Task: estimate the ML-r2SCAN+rVV10 result for SnNaCsTeI2 [C2/c, #15].
Answer: mean lattice thermal conductivity with one isotope of each element at 300 K by the Boltzmann equation in r2SCAN 0.4 W/(m K)

Task: estimate the ML-r2SCAN+rVV10 result for NaTl2USe4 [P2/m].
Answer: mean lattice thermal conductivity with one isotope of each element at 300 K by the Boltzmann equation in r2SCAN 0.8 W/(m K)

Task: estimate the ML-r2SCAN+U result for FeMg14SrO16 [Pmmm, #47] (at 300 kelvin).
Answer: isotopically pure lattice thermal conductivity 6 W/(m K)

Q: What does ML-r2SCAN+U give for WGa2HfO8 [Cmmm, #65] (at 300 kelvin)?
A: The isotopically pure lattice thermal conductivity is 8 W/(m K).

Q: What does ML-r²SCAN give for Cd4Se3Te [P21/c]?
A: The mean lattice thermal conductivity with one isotope of each element at 300 K by the Boltzmann equation in r2SCAN is 2.2 W/(m K).

Q: What does ML-r²SCAN give for HgAs4 [P21/c]?
A: The mean lattice thermal conductivity with one isotope of each element at 300 K by the Boltzmann equation in r2SCAN is 0.6 W/(m K).

Task: estimate the ML-r²SCAN result for Sc3AsN3 [R-3, #148] (at 300 kelvin).
Answer: isotopically pure lattice thermal conductivity 9 W/(m K)

Task: estimate the ML-r²SCAN result for Ti6K2Se13 [C2/m, #12] (at 300 kelvin).
Answer: isotopically pure lattice thermal conductivity 1.0 W/(m K)

Task: estimate the ML-r²SCAN result for ZnRb2O4 [I4_1/a, #88] (at 300 kelvin).
Answer: isotopically pure lattice thermal conductivity 1.2 W/(m K)

Task: estimate the ML-r²SCAN result for YCa2SbO6 [R-3, #148] (at 300 kelvin).
Answer: isotopically pure lattice thermal conductivity 4 W/(m K)

Q: What does ML-r²SCAN give for Al3BP4 [P1, #1]?
A: The mean lattice thermal conductivity with one isotope of each element at 300 K by the Boltzmann equation in r2SCAN is 53 W/(m K).

Task: estimate the ML-r²SCAN result for Al2Ba3O6 [I4/mmm, #139] (at 300 kelvin).
Answer: isotopically pure lattice thermal conductivity 6 W/(m K)

Task: estimate the ML-r2SCAN+rVV10 result for Ti2Si2Se3S3 [P1, #1] (temperature: 300).
Answer: mean lattice thermal conductivity with one isotope of each element at 300 K by the Boltzmann equation in r2SCAN 11 W/(m K)

Q: What does ML-r²SCAN give for Sn3Y4S12 [Ibam, #72] (at 300 kelvin)?
A: The isotopically pure lattice thermal conductivity is 1.2 W/(m K).

Q: What does ML-r2SCAN+rVV10 give for Ga3CaNaP4 [P222_1, #17]?
A: The mean lattice thermal conductivity with one isotope of each element at 300 K by the Boltzmann equation in r2SCAN is 4 W/(m K).

Q: What does ML-r²SCAN give for Ac2P3N7 [P-42_1m, #113] (temperature: 300)?
A: The mean lattice thermal conductivity with one isotope of each element at 300 K by the Boltzmann equation in r2SCAN is 11 W/(m K).

Q: What does ML-r²SCAN give for yttrium arsenate (YAsO4) [I4_1/amd, #141] (temperature: 300)?
A: The mean lattice thermal conductivity with one isotope of each element at 300 K by the Boltzmann equation in r2SCAN is 13 W/(m K).

Q: What does ML-r2SCAN+rVV10 give for K2GeTiS4 [C2/c, #15] (at 300 kelvin)?
A: The isotopically pure lattice thermal conductivity is 0.7 W/(m K).

Task: estimate the ML-r²SCAN result for HfScAgBi2S7 [Imma] (at 300 K).
Answer: isotopically pure lattice thermal conductivity 1.3 W/(m K)

Task: estimate the ML-r²SCAN result for ZnCdBe2O4 [I-42m, #121] (at 300 kelvin).
Answer: isotopically pure lattice thermal conductivity 16 W/(m K)

Task: estimate the ML-r2SCAN+rVV10 result for SnGa2CdAs4 [I-42m, #121].
Answer: mean lattice thermal conductivity with one isotope of each element at 300 K by the Boltzmann equation in r2SCAN 13 W/(m K)

Q: What does ML-r2SCAN+rVV10 give for CeZn3Se7 [P31m, #157]?
A: The mean lattice thermal conductivity with one isotope of each element at 300 K by the Boltzmann equation in r2SCAN is 1.9 W/(m K).

Task: estimate the ML-r2SCAN+rVV10 result for Li2KPS4 [I-42m, #121].
Answer: mean lattice thermal conductivity with one isotope of each element at 300 K by the Boltzmann equation in r2SCAN 2.3 W/(m K)

Task: estimate the ML-r²SCAN result for La7YNb24O72 [P1].
Answer: mean lattice thermal conductivity with one isotope of each element at 300 K by the Boltzmann equation in r2SCAN 2.1 W/(m K)

Task: estimate the ML-r²SCAN result for NiSrBa2N2O [P-1, #2] (at 300 kelvin).
Answer: isotopically pure lattice thermal conductivity 2.1 W/(m K)

Task: estimate the ML-r2SCAN+U result for Ti3Ba4Si3O16 [P-1, #2] (at 300 kelvin).
Answer: isotopically pure lattice thermal conductivity 2.5 W/(m K)

Task: estimate the ML-r2SCAN+rVV10 result for Ca2Zr3S8 [C2/m] (at 300 K).
Answer: isotopically pure lattice thermal conductivity 4 W/(m K)

Q: What does ML-r²SCAN give for PbAl2TiO6 [R-3, #148]?
A: The mean lattice thermal conductivity with one isotope of each element at 300 K by the Boltzmann equation in r2SCAN is 5 W/(m K).

Task: estimate the ML-r²SCAN result for SrBa3Ge4As8 [C2, #5].
Answer: mean lattice thermal conductivity with one isotope of each element at 300 K by the Boltzmann equation in r2SCAN 0.7 W/(m K)

Task: estimate the ML-r²SCAN result for Dy6La4Rb3H3O14 [P-6m2, #187] (at 300 kelvin).
Answer: isotopically pure lattice thermal conductivity 5 W/(m K)

Q: What does ML-r2SCAN+U give for Ra2FeY3O8 [P-1] (at 300 K)?
A: The isotopically pure lattice thermal conductivity is 2.7 W/(m K).

Task: estimate the ML-r²SCAN result for C4H12O3Si [P21/c].
Answer: mean lattice thermal conductivity with one isotope of each element at 300 K by the Boltzmann equation in r2SCAN 1.5 W/(m K)